Surrogate-model predictions for materials that may not exist (not simulated directly)

Within ML-r2SCAN with HSE06 band edges, ReO3 on AlGaN2(000-1) (remark: this method failed a lab check) is found to have a φ_Bp of 1.04 eV. Zr5Pb3 deposited on diamond(111) was studied in ML-r2SCAN with HSE06 band edges (remark: this method failed a lab check), where its φ_Bp equals 1.39 eV. CaBi2 on Ge(111) was studied in ML-r2SCAN with HSE06 band edges (remark: this method failed a lab check), where its φ_Bp equals 0.16 eV. Sc5Si3 deposited on Si(100), with interfacial F was studied in ML-r2SCAN with HSE06 band edges (remark: this method failed a lab check), where its φ_Bp equals 0.93 eV. WSi2 deposited on diamond(110) was studied in ML-r2SCAN with HSE06 band edges (remark: this method failed a lab check), where its φ_Bp equals 0.88 eV. Nb3Ir deposited on GaN(000-1) was studied in ML-r2SCAN with HSE06 band edges (remark: this method failed a lab check), where its φ_Bp equals 2.41 eV. Within ML-r2SCAN with HSE06 band edges, Nb3Pt on AlN(10-10) (remark: this method failed a lab check) is found to have a φ_Bp of 3.02 eV. Within ML-r2SCAN with HSE06 band edges, Ti2N deposited on GaN(0001) (remark: this method failed a lab check) is found to have a φ_Bp of 2.35 eV. BaSi6 deposited on 6H-SiC(0001) was studied in ML-r2SCAN with HSE06 band edges (remark: this method failed a lab check), where its φ_Bp equals 2.31 eV. Within ML-r2SCAN with HSE06 band edges, Zr3Ga2 deposited on β-Ga2O3(100) (remark: this method failed a lab check) is found to have a φ_Bp of 4.11 eV. NbPt2 deposited on diamond(111) was studied in ML-r2SCAN with HSE06 band edges (remark: this method failed a lab check), where its φ_Bp equals 1.15 eV. Within ML-r2SCAN with HSE06 band edges, HfSn on SiGe(001) (remark: this method failed a lab check) is found to have a φ_Bp of 0.51 eV. YSn3 deposited on 6H-SiC(000-1) was studied in ML-r2SCAN with HSE06 band edges (remark: this method failed a lab check), where its φ_Bp equals 1.04 eV. Within ML-r2SCAN with HSE06 band edges, YB2 deposited on AlGaN2(0001) (remark: this method failed a lab check) is found to have a φ_Bp of 2.65 eV. Within ML-r2SCAN with HSE06 band edges, LuSi deposited on ZnO(000-1) (remark: this method failed a lab check) is found to have a φ_Bp of 2.61 eV. Within ML-r2SCAN with HSE06 band edges, IrO2 deposited on CdSe(000-1) (remark: this method failed a lab check) is found to have a φ_Bp of 0.85 eV. TiSi2 on O-terminated diamond(001) was studied in ML-r2SCAN with HSE06 band edges (remark: this method failed a lab check), where its φ_Bp equals 2.30 eV. Within ML-r2SCAN with HSE06 band edges, ScGa3 on AlP(001) (remark: this method failed a lab check) is found to have a φ_Bp of 1.94 eV. PtTe deposited on AlAs(001) was studied in ML-r2SCAN with HSE06 band edges (remark: this method failed a lab check), where its φ_Bp equals 0.97 eV. MgEr deposited on GaSb(110) was studied in ML-r2SCAN with HSE06 band edges (remark: this method failed a lab check; 4f levels left out), where its φ_Bp equals 0.30 eV. Within ML-r2SCAN with HSE06 band edges, VGe2 deposited on ZnTe(110) (remark: this method failed a lab check) is found to have a φ_Bp of 0.84 eV. Within ML-r2SCAN with HSE06 band edges, Zr3In deposited on Si(100), with interfacial In (remark: this method failed a lab check) is found to have a φ_Bp of 0.85 eV. Within ML-r2SCAN with HSE06 band edges, Y5Ge3 deposited on ZnSe(110) (remark: this method failed a lab check) is found to have a φ_Bp of 1.90 eV. ReO3 on ZnO(0001) was studied in ML-r2SCAN with HSE06 band edges (remark: this method failed a lab check), where its φ_Bp equals 2.17 eV.